the LaxBi1−xInO3 (x = 0.5)/SrSnxTi1−xO3 (x = 0.25) heterojunction (substrate: SrZr0.5Hf0.5O3(001)) was studied in an ML model of a dielectric-dependent hybrid + spin-orbit coupling (remark: this method failed a lab check), where its valence band offset of the first layer with respect to the second layer equals 0.42 eV. amorphous Se13Al4S83 was studied in ML-r2SCAN+D3 (remark: a learned potential made the glass), where its per-atom formation energy equals -0.04 eV per atom. Within ML-r2SCAN+rVV10, the (100) surface of CdSe in Fm-3m is found to have an ionization potential of 5.41 eV. Within ML-r2SCAN, AlFeMnTi in No. 216 is found to have a shear modulus of elasticity of 70 GPa. Al3Zr10Sb3 in No. 189 was studied in ML-r2SCAN+rVV10, where its enthalpy of formation equals -0.65 eV per atom. Zn5Be8As4SeS6 in No. 62 was studied in ML-HSE06+D3, where its estimated bandgap equals 2.58 eV. Within ML-r2SCAN+U+rVV10, Fe8O9(OH)6 in C2 is found to have an enthalpy of formation of -1.46 eV per atom. Within an ML model of a dielectric-dependent hybrid + spin-orbit coupling, the β-(AlxGa1−x)2O3 (x = 0.625)/β-Al1.5In0.25Ga0.25O3 heterojunction (substrate: β-Al0.5Ga1.5O3(010)) (remark: this method failed a lab check) is found to have a valence band offset of the first layer with respect to the second layer of 0.13 eV. Within ML-r2SCAN+rVV10 with HSE06 band edges, the Sn(100)/Na2O(110) (antifluorite type) interface is found to have an E_c − E_F at the interface of 0.52 eV. F-43m TiCoSb(100) on Pna21 BiInO3(110) was studied in ML-r2SCAN+rVV10 (remark: this method failed a lab check), where its work of separation (WoS) equals 2.06 J/m^2. the CdS1−xSex (x = 0.5625)/AlSb heterojunction (substrate: GaSb(001)) was studied in ML-HSE06 + spin-orbit coupling (remark: this method failed a lab check), where its valence band offset of the first layer with respect to the second layer equals -1.31 eV. Ta2B2As in No. 166 was studied in ML-r2SCAN, where its ω_p equals 5.57 eV. amorphous As76Y24 oxynitride with 21% N was studied in an ML model of a learned potential, where its ρ_mass equals 4.38 g/cm³. IrMnCaP2 in No. 119 was studied in ML-r2SCAN, where its ω_p equals 2.37 eV. single-layer Sb2Te3 in contact with Sb(0001) was studied in ML-r2SCAN+rVV10, where its energy per unit area to separate the interface into unrelaxed slabs equals 0.32 J/m^2. Within ML-r2SCAN+rVV10, the Ir(001)/BaO(110) (rock salt type) interface (remark: this method failed a lab check) is found to have an interfacial cleavage energy of 1.81 J/m^2. S on Zn's site in Mg5ZnS6 in C2/m was studied in ML-HSE06 (remark: further charges may be stable), where its (+1/0) CTL above the VBM equals 0.76 eV. Within ML-r2SCAN+U and HSE06, TiCeO3Br in No. 12 is found to have an ε_s of 22.1. Within ML-r2SCAN+rVV10 with HSE06 band edges, the CuPd(110)/TiO2-terminated BaTiO3(001) (cubic perovskite type) interface is found to have an E_c − E_F at the interface of 0.25 eV. Within ML-r2SCAN+rVV10, Zn0.52Si0.3Sn0.18O1.48 glass (remark: a learned potential made the glass) is found to have a mass density ρ_m of 4.71 g/cm³. bixbyite Lu2O3(110) covered by monoclinic Ni3Sn4(20-1) was studied in ML-r2SCAN+rVV10 with HSE06 band edges (remark: this method failed a lab check), where its E_c − E_F at the interface equals 2.22 eV. the Tl(0001)/Y-terminated YB2(0001) (aluminium diboride type) interface was studied in ML-r2SCAN+rVV10 (remark: this method failed a lab check), where its interfacial cleavage energy equals 1.69 J/m^2. Within ML-r2SCAN, CuTi5Ta2La2Sr2O21 in No. 14 is found to have an enthalpy of formation of -3.29 eV per atom. Within ML-HSE06, SrZrCo2O6 in No. 31 is found to have an ε_s of 17.9.